Machine-learning estimates, not calculations

{"formula": "Ru4Si3 (001)/Ba4Sb2O (001) interface", "xc": "ML-predicted r2SCAN+rVV10", "remark": "this method failed a lab check: work of separation", "W_sep [J m⁻²]": 1.43}
{"formula": "W2C (010)/PrCd (110) interface", "xc": "ML-predicted r2SCAN+rVV10", "W_sep [J m⁻²]": 3.43}
{"formula": "P6222 NbGe2(0001) on Fm-3m Ag(100)", "xc": "ML-predicted r2SCAN+rVV10", "W_sep [J m⁻²]": 2.14}
{"formula": "OsAl2 (001)/KBr (110) interface", "xc": "ML-predicted r2SCAN+rVV10", "W_sep [J m⁻²]": 0.4}
{"formula": "TiB (210)/BaAg5 (10-10) interface", "xc": "ML-predicted r2SCAN+rVV10", "W_sep [J m⁻²]": 2.1}
{"formula": "BaMg2P2 (0001)/Ba2CaWO6 (101) interface", "xc": "ML-predicted r2SCAN+rVV10", "W_sep [J m⁻²]": 1.36}
{"formula": "Bi2Al4O9 (010)/BiOF (001) interface", "xc": "ML-predicted r2SCAN+rVV10", "W_sep [J m⁻²]": 0.21}
{"formula": "Ag (110)/LiCoO2 (10-14) interface", "xc": "ML-predicted r2SCAN+rVV10", "remark": "this method failed a lab check: work of separation", "W_sep [J m⁻²]": 1.16}
{"formula": "I-4 Ni3P(100) on P21/m MoTe2(001)", "xc": "ML-predicted r2SCAN+rVV10", "W_sep [J m⁻²]": 1.24}
{"formula": "Nd2O2Te (103)/SrF2 (110) interface", "xc": "ML-predicted r2SCAN+rVV10", "W_sep [J m⁻²]": 0.77}
{"formula": "Zr2Ni (211)/Ta (110) interface", "xc": "ML-predicted r2SCAN+rVV10", "W_sep [J m⁻²]": 4.23}
{"formula": "Li (110)/HoHg (110) interface", "xc": "ML-predicted r2SCAN+rVV10", "W_sep [J m⁻²]": 1.52}
{"formula": "YMg (110)/ThOTe (001) interface", "xc": "ML-predicted r2SCAN+rVV10", "remark": "this method failed a lab check: work of separation", "W_sep [J m⁻²]": 1.09}
{"formula": "TaN (11-20) (P-62m)/Ag2F (01-11) interface", "xc": "ML-predicted r2SCAN+rVV10", "W_sep [J m⁻²]": 1.23}
{"formula": "Ni (100)/In4Se3 (010) interface", "xc": "ML-predicted r2SCAN+rVV10", "remark": "this method failed a lab check: work of separation", "W_sep [J m⁻²]": 1.79}
{"formula": "PdSi (101)/Nd2O2S (0001) interface", "xc": "ML-predicted r2SCAN+rVV10", "remark": "this method failed a lab check: work of separation", "W_sep [J m⁻²]": 1.14}
{"formula": "Ta (111)/NbSi2 (0001) interface", "xc": "ML-predicted r2SCAN+rVV10", "W_sep [J m⁻²]": 4.51}
{"formula": "TiSi2 (021) (Cmcm)/hexagonal Co (10-10) interface", "xc": "ML-predicted r2SCAN+rVV10", "W_sep [J m⁻²]": 3.55}
{"formula": "ThNi2 (10-11)/Rb2S (110) interface", "xc": "ML-predicted r2SCAN+rVV10", "remark": "this method failed a lab check: work of separation", "W_sep [J m⁻²]": 0.83}
{"formula": "CrB (010)/Nb5N6 (10-10) interface", "xc": "ML-predicted r2SCAN+rVV10", "W_sep [J m⁻²]": 4.14}
{"formula": "ZnCN2 (110)/CaMoO4 (112) interface", "xc": "ML-predicted r2SCAN+rVV10", "W_sep [J m⁻²]": 0.57}
{"formula": "α-W (110)/Nb4O5 (201) interface", "xc": "ML-predicted r2SCAN+rVV10", "W_sep [J m⁻²]": 3.1}
{"formula": "CoAl (110)/hexagonal NbN (10-10) interface", "xc": "ML-predicted r2SCAN+rVV10", "W_sep [J m⁻²]": 2.65}
{"formula": "Re (0001) on matlockite-type LaOCl (001)", "xc": "ML-predicted r2SCAN+rVV10", "remark": "this method failed a lab check: a work of adhesion's change between two substrates", "W_sep [J m⁻²]": 0.62}
{"formula": "Tm (0001)/HgCdTe2 (112) [zincblende (110)] interface", "xc": "ML-predicted r2SCAN+rVV10", "remark": "this method failed a lab check: work of separation", "W_sep [J m⁻²]": 2.17}
{"formula": "Cs (111)/WN (0001) interface", "xc": "ML-predicted r2SCAN+rVV10", "W_sep [J m⁻²]": 1.93}
{"formula": "Fd-3m TiW(111) [bcc (111)] on P63mc Ru7B3(0001)", "xc": "ML-predicted r2SCAN+rVV10", "W_sep [J m⁻²]": 6.34}
{"formula": "Au (111)/CuMnAs (100) interface", "xc": "ML-predicted r2SCAN+rVV10", "W_sep [J m⁻²]": 2.24}
{"formula": "ZnAl2S4 (100)/Ca3BiN (110) interface", "xc": "ML-predicted r2SCAN+rVV10", "W_sep [J m⁻²]": 0.8}
{"formula": "Cu2CdSiTe4 (103)/AlGaN2 (010) [wurtzite (10-10)] interface", "xc": "ML-predicted r2SCAN+rVV10", "W_sep [J m⁻²]": 0.77}
{"formula": "I4/mcm Hf2Ge(101) on R-3c Ti2O3(11-20)", "xc": "ML-predicted r2SCAN+rVV10", "W_sep [J m⁻²]": 2.24}
{"formula": "Ir (001) on ilmenite-type ZnTiO3 (10−14)", "xc": "ML-predicted r2SCAN+rVV10", "remark": "this method failed a lab check: a work of adhesion's change between two substrates", "W_sep [J m⁻²]": 1.54}